Estimated by a model fitted to DFT

crystalline InGaZnO4, with Ga and Zn ordered in rows, interstitial N atom with As on the In sublattice as its nearest neighbour / ML-estimated HSE06 (remark: shallow levels aren't counted) / +2/+1 level below the conduction band minimum: 1.8 eV
HfSiO4 (space group I41/amd), Se_O-V_O pair / estimated HSE06 (remark: shallow levels aren't counted) / distance of the +2/0 level below the conduction band: 3.67 eV
monoclinic HfO2, first-neighbour pair formed by the W_Hf substitutional defect and Mn on the Hf sublattice / ML-predicted HSE06 (remark: shallow levels aren't counted) / transition level below conduction band (-3/-4): 0.12 eV